- InAlP2 (space group I-42d), Sn on In's site, in the growth that favours it most: ML-r²SCAN with HSE06 band edges (remark: further charges may be stable) formation energy with Fermi level in mid gap 0.14 eV
- ordered CuAlSe$_{1.5}$S$_{0.5}$ (space group C2), Be$_{\mathrm{Al}}$: an ML model of the study of a defect (r²SCAN, against HSE06's band edges) (remark: further charges may be stable) defect's formation energy in mid-gap, under the growth that favours it -0.18 eV
- sinnerite (Cu$_{6}$As$_{4}$S$_{9}$), P$_{\mathrm{As}}$, under the most favorable growth conditions for the defect: ML-r²SCAN with HSE06 band edges (remark: further charges may be stable) formation energy with Fermi level in mid gap 0.23 eV
- BiIn3Te6 (space group P21/c), interstitial Co: an ML model of the study of a defect (r²SCAN+rVV10, against HSE06's band edges) (remark: further charges may be stable) defect's formation energy in mid-gap, under the growth that favours it 1.29 eV
- Ca3Ga2P4 (space group C2/c), interstitial H, in the growth that favours it most: ML-r²SCAN with HSE06 band edges (remark: further charges may be stable) formation energy with Fermi level in mid gap 1.23 eV
- Ca$_{3}$O$_{4}$ (space group P2$_{1}$/c), Cl$_{\mathrm{O}}$, under the most favorable growth conditions for the defect: ML-r²SCAN+rVV10 with HSE06 band edges (remark: further charges may be stable) formation energy with Fermi level in mid gap 2.01 eV
- RuP$_{4}$ (space group P$\bar{1}$), C$_{\mathrm{P}}$, under the most favorable growth conditions for the defect: ML-r²SCAN with HSE06 band edges (remark: further charges may be stable) formation energy with Fermi level in mid gap 1.96 eV
- Ta4WS3O22 (space group P-3m1), O vacancy, in the growth that favours it most: ML-r²SCAN+rVV10 with HSE06 band edges (remark: further charges may be stable) formation energy with Fermi level in mid gap 0.45 eV
- TcMn3Po4 (space group #50), carbon dopant on a manganese site, in the growth that favours it most: ML-r²SCAN+rVV10 with HSE06 band edges (remark: further charges may be stable) formation energy with Fermi level in mid gap 3.10 eV
- CaIn$_{2}$ZrO$_{6}$ (space group R3), In$_{\mathrm{i}}$, under the most favorable growth conditions for the defect: ML-r²SCAN with HSE06 band edges (remark: further charges may be stable) formation energy with Fermi level in mid gap 0.58 eV
- Sr$_{3}$Co(CN)$_{3}$ (space group P6$_{3}$/m), H$_{\mathrm{i}}$, under the most favorable growth conditions for the defect: ML-r²SCAN with HSE06 band edges (remark: further charges may be stable) formation energy with Fermi level in mid gap 0.75 eV
- Be4SiSn3As6P2 (space group P-1), As on P's site, in the growth that favours it most: ML-r²SCAN with HSE06 band edges (remark: further charges may be stable) formation energy with Fermi level in mid gap -0.11 eV
- Y$_{2}$Si$_{2}$O$_{7}$ (space group P2$_{1}$/c), Cu$_{\mathrm{i}}$: an ML model of the study of a defect (r²SCAN, against HSE06's band edges) (remark: further charges may be stable) defect's formation energy in mid-gap, under the growth that favours it 2.39 eV
- CaSnO$_{3}$ (space group I4/mcm), Vac$_{\mathrm{O}}$, under the most favorable growth conditions for the defect: ML-r²SCAN with HSE06 band edges (remark: further charges may be stable) formation energy with Fermi level in mid gap 0.12 eV
- Ba$_{8}$Ti$_{2}$AsN$_{7}$ (space group Immm), Ba$_{\mathrm{Ti}}$, under the most favorable growth conditions for the defect: ML-r²SCAN with HSE06 band edges (remark: further charges may be stable) formation energy with Fermi level in mid gap 2.66 eV
- BaCaTi2O6 (space group P4/mmm), Ca vacancy, in the growth that favours it most: ML-r²SCAN with HSE06 band edges (remark: further charges may be stable) formation energy with Fermi level in mid gap 0.97 eV
- La$_{3}$GaO$_{6}$ (space group Cmc2$_{1}$), Cr$_{\mathrm{Ga}}$, under the most favorable growth conditions for the defect: ML-r²SCAN with HSE06 band edges (remark: further charges may be stable) formation energy with Fermi level in mid gap 0.52 eV
- In(SeO3)(OH) (space group P-1), Fe on In's site, in the growth that favours it most: ML-r²SCAN with HSE06 band edges (remark: further charges may be stable) formation energy with Fermi level in mid gap 0.49 eV
- CaYCuSeS₂ (space group Cmcm, No. 63), substitutional Li on the Y site, under the most favorable growth conditions for the defect: ML-r²SCAN+rVV10 with HSE06 band edges (remark: further charges may be stable) formation energy with Fermi level in mid gap 0.69 eV
- Al2Mo3O12 (space group Pbcn), interstitial H: an ML model of the study of a defect (r²SCAN, against HSE06's band edges) (remark: further charges may be stable) defect's formation energy in mid-gap, under the growth that favours it 0.48 eV
- Zn$_{4}$Al$_{6}$MoO$_{16}$ (space group I$\bar{4}$3m), Al$_{\mathrm{Zn}}$, under the most favorable growth conditions for the defect: ML-r²SCAN with HSE06 band edges (remark: further charges may be stable) formation energy with Fermi level in mid gap -0.27 eV
- Ag2CdGeTe2Se2 (space group C2), interstitial H: an ML model of the study of a defect (r²SCAN+rVV10, against HSE06's band edges) (remark: further charges may be stable) defect's formation energy in mid-gap, under the growth that favours it 1.35 eV
- skutterudite IrAs$_{3}$, Sc$_{\mathrm{As}}$, under the most favorable growth conditions for the defect: ML-r²SCAN with HSE06 band edges (remark: further charges may be stable) formation energy with Fermi level in mid gap 1.98 eV
- ordered Hf$_{0.75}$Ti$_{0.25}$O$_{2}$ (space group P$\bar{1}$), Vac$_{\mathrm{Hf}}$, under the most favorable growth conditions for the defect: ML-r²SCAN with HSE06 band edges (remark: further charges may be stable) formation energy with Fermi level in mid gap 4.02 eV
- Cu$_{2}$MgSiSe$_{2}$S$_{2}$ (space group Fmm2), Vac$_{\mathrm{Se}}$, under the most favorable growth conditions for the defect: ML-r²SCAN with HSE06 band edges (remark: further charges may be stable) formation energy with Fermi level in mid gap 2.32 eV
- BiCu$_{3}$SnS$_{4}$ (space group Pbca), Cu$_{\mathrm{S}}$, under the most favorable growth conditions for the defect: ML-r²SCAN+rVV10 with HSE06 band edges (remark: further charges may be stable) formation energy with Fermi level in mid gap 1.39 eV
- Ba$_{2}$SrSn$_{3}$Te$_{3}$S$_{3}$ (space group Pma2), Cl$_{\mathrm{S}}$: an ML model of the study of a defect (r²SCAN+rVV10, against HSE06's band edges, with one trapped carrier's self-interaction removed) (remark: further charges may be stable) defect's formation energy in mid-gap, under the growth that favours it 0.73 eV
- Ca$_{2}$Al$_{2}$O$_{5}$ (space group Fmmm), Li$_{\mathrm{Ca}}$, under the most favorable growth conditions for the defect: ML-r²SCAN with HSE06 band edges (remark: further charges may be stable) formation energy with Fermi level in mid gap 0.09 eV
- CuI (space group F$\bar{4}$3m), H$_{\mathrm{i}}$: an ML model of the study of a defect (r²SCAN, against HSE06's band edges) (remark: further charges may be stable) defect's formation energy in mid-gap, under the growth that favours it 1.52 eV
- BeTe (space group P63mc), N on Te's site, in the growth that favours it most: ML-r²SCAN with HSE06 band edges (remark: further charges may be stable) formation energy with Fermi level in mid gap 1.67 eV
- CsNdTe$_{2}$ (space group P6$_{3}$/mmc), Vac$_{\mathrm{Nd}}$, under the most favorable growth conditions for the defect: ML-r²SCAN+rVV10 with HSE06 band edges (remark: further charges may be stable) formation energy with Fermi level in mid gap 2.19 eV
- Be2PF (space group P2/m), S on P's site, in the growth that favours it most: ML-r²SCAN with HSE06 band edges (remark: further charges may be stable) formation energy with Fermi level in mid gap 0.77 eV